Machine-learning estimates, not calculations

## NbB2 (11-20)/BaO (100)
surrogate r2SCAN+rVV10 results
remark: this method failed a lab check: work of separation
W_sep: 1.39 J/m2

## Al (001)/Sr-terminated SrHfO3 (010)
surrogate r2SCAN+rVV10 results
remark: this method failed a lab check: a work of adhesion's change between two substrates
W_sep: 1.03 J/m2

## ThGe (100)/PbS (110)
surrogate r2SCAN+rVV10 results
remark: this method failed a lab check: work of separation
W_sep: 1 J/m2

## P4/mbm RbAlF4(001) on P4/mmm K2PtCl4(001)
surrogate r2SCAN+rVV10 results
W_sep: 0.6 J/m2

## Ta2C (01-11)/LaMg2 (111)
surrogate r2SCAN+rVV10 results
W_sep: 2.72 J/m2

## V3Si (111)/MgAl2Se4 (0001)
surrogate r2SCAN+rVV10 results
remark: this method failed a lab check: work of separation
W_sep: 1.26 J/m2

## TaN (11-20) (P-62m)/GdSb (100)
surrogate r2SCAN+rVV10 results
W_sep: 2 J/m2

## Ta5Si3 (101)/MoGe2 (001)
surrogate r2SCAN+rVV10 results
W_sep: 3.88 J/m2

## TiRu (110)/Bi2Te2Se (0001)
surrogate r2SCAN+rVV10 results
remark: this method failed a lab check: work of separation
W_sep: 1.7 J/m2

## SrHfO3 (101)/GaAs (100)
surrogate r2SCAN+rVV10 results
W_sep: 1.37 J/m2

## Co2MnSi (110)/Co2FeAl (100)
surrogate r2SCAN+rVV10 results
W_sep: 4.66 J/m2

## CuTe (001)/Nb (100)
surrogate r2SCAN+rVV10 results
W_sep: 2.41 J/m2

## Pm-3m TiRu(111) on F-43m AlP(111)A
surrogate r2SCAN+rVV10 results
remark: this method failed a lab check: work of separation
W_sep: 3.71 J/m2

## NdSe (100)/Mo3Ga (110)
surrogate r2SCAN+rVV10 results
W_sep: 2.49 J/m2

## Bi4Si3O12 (110)/InAs (110)
surrogate r2SCAN+rVV10 results
W_sep: 0.46 J/m2

## Cr2AlC (0001)/LaCuOSe (101)
surrogate r2SCAN+rVV10 results
remark: this method failed a lab check: work of separation
W_sep: 2.21 J/m2

## HfW2 (100)/ScGe (111)
surrogate r2SCAN+rVV10 results
W_sep: 3.85 J/m2

## NiAl (110)/Ni2B (101)
surrogate r2SCAN+rVV10 results
remark: this method has passed no lab check, and failed one on pairs that react
W_sep: 3.98 J/m2

## Sr2Sn (001)/KCl (100)
surrogate r2SCAN+rVV10 results
W_sep: 0.34 J/m2

## Pnma SrHfO3(010) on I-4 ZnIn2Se4(100)
surrogate r2SCAN+rVV10 results
W_sep: 0.39 J/m2

## Zr5Si3 (0001)/MgPd (111)
surrogate r2SCAN+rVV10 results
W_sep: 3.9 J/m2

## Dy (10-10)/LaCd (110)
surrogate r2SCAN+rVV10 results
W_sep: 1.82 J/m2

## P-3m1 HfTe2(0001) on Cmcm CaAg(001)
surrogate r2SCAN+rVV10 results
W_sep: 1.05 J/m2

## Fd-3m LaRh2(100) on R-3m NaInS2(10-14)
surrogate r2SCAN+rVV10 results
remark: this method failed a lab check: work of separation
W_sep: 1.56 J/m2

## Hf (0001)/LiTaO3 (10−10)
surrogate r2SCAN+rVV10 results
remark: this method failed a lab check: a work of adhesion's change between two substrates
W_sep: 2.66 J/m2

## Pt3Si (110)/NbTe2 (20-1)
surrogate r2SCAN+rVV10 results
W_sep: 1.27 J/m2

## Cu3Au (100)/TaBO4 (110)
surrogate r2SCAN+rVV10 results
remark: this method failed a lab check: work of separation
W_sep: 1.29 J/m2

## CaAg (010)/CrO2 (110)
surrogate r2SCAN+rVV10 results
W_sep: 2.97 J/m2

## LaCuO3 (01-12)/RuSe2 (100)
surrogate r2SCAN+rVV10 results
remark: this method failed a lab check: work of separation
W_sep: 1.34 J/m2

## PrCd (100)/HfW2 (111)
surrogate r2SCAN+rVV10 results
W_sep: 3.4 J/m2

## MnPd (110)/SrP (10-10)
surrogate r2SCAN+rVV10 results
remark: this method failed a lab check: work of separation
W_sep: 1.91 J/m2

## CuS (0001)/Se (10-10)
surrogate r2SCAN+rVV10 results
remark: this method failed a lab check: work of separation
W_sep: 0.67 J/m2